# Learned estimates of DFT results for known or invented materials (not calculations)

With ML-r²SCAN+rVV10, we obtain for amorphous As36Ga32Te32 (remark: a learned potential made the glass) a density of 5.23 g/cm³. With ML-HSE06, we obtain for the (110) surface of Ca2Bi2O2S3 (C2/m) (from the bulk band edges) an ionization potential of 5.01 eV. Calculations on the H interstitial in Ge$_{2}$SiAs$_{3}$ (C2/m) (in the growth that favours it most) with ML-r²SCAN+rVV10 with HSE06 band edges (remark: further charges may be stable) yield a formation energy with Fermi level in mid gap of 1.65 eV. Calculations on ScAl$_{13}$As$_{14}$ (R3) (at 300 K) with ML-r²SCAN+rVV10 yield an isotopically pure lattice thermal conductivity of 36 W/(m K). With ML-r²SCAN+U, we obtain for the (201) BaZn$_{2}$F$_{6}$ surface (Pnma) an ionization potential of 7.40 eV. Calculations on Ca at the Rb position in RbRhS$_{2}$ (R-3m) with ML-DD-RSH-CAM (remark: further charges may be stable) yield a transition level above valence band (0/-1) of 2.12 eV. With ML-r²SCAN+D4, we obtain for AgAsPRhO$_{7}$ (P-1) a shear modulus of 42.1 GPa. With ML-r2SCAN, we obtain for BaZn$_{2}$O$_{2}$Cl$_{2}$ (P4/mbm) an electronic permittivity of 3.48. Calculations on Fm-3m NbN(100) on R-3m Bi2Te3(0001) with ML-r²SCAN+rVV10 (remark: this method failed a lab check) yield a work of separation of 0.75 J/m². With ML-r2SCAN, we obtain for BiPbSe (P2$_{1}$3) (remark: without LO-TO splitting) a highest zone-center phonon of 138 cm-1. Calculations on Bi$_{3}$NbO$_{7}$ (P-1) with ML-r2SCAN yield an electronic permittivity of 6.01. Calculations on the (001) Lu$_{2}$CuO$_{4}$ surface (P4/ncc) with ML-r2SCAN yield an adsorption energy of H2O by r2SCAN of -1.16 eV.